Machine-learning estimates (not first-principles results)

Compound & Symmetry & Case & Theory & Remark & Result \\
\hline
glassy 73Ta$_2$O$_5$-22Y$_2$O$_3$-5Al$_2$O$_3$ (mol%) & - & - & ML-r2SCAN+rVV10 & a learned potential made the glass & density 7.15 g/cm³ \\
ZnSbO$_3$Cl & R$\bar{3}$ & - & ML-r2SCAN+rVV10 & - & electron effective mass 0.40 m_e \\
SrCoH$_5$ & Pbcm & - & ML-r²SCAN & without LO-TO splitting & highest zone-center phonon 1991 cm-1 \\
Ac$_2$Ge$_2$Se$_5$ & P$\bar{3}$m1 & - & ML-r2SCAN+rVV10 & without LO-TO splitting & highest zone-center phonon 190 cm-1 \\
Cr$_2$N & P4$_2$/mnm & - & ML-r2SCAN, quasi-harmonic to first order & - & mean linear thermal expansion at 300 K by r2SCAN 7.8 10⁻⁶/K \\
Sr$_2$Ga$_2$Al$_3$ & C2/m & (100) surface plane & ML-RPBE & - & adsorption energy of H by RPBE -0.29 eV \\
BeAl$_2$O$_4$ & Fd$\bar{3}$m & point defect $\mathrm{F_{i}}$ & an ML model of the study of a defect (r2SCAN+rVV10, against HSE06's band edges) & further charges may be stable & defect's formation energy in mid-gap, under the growth that favours it 4.35 eV \\
Cr & Im-3m & dilute Ni solute & ML-r²SCAN & - & heat of solution from its element 0.53 eV \\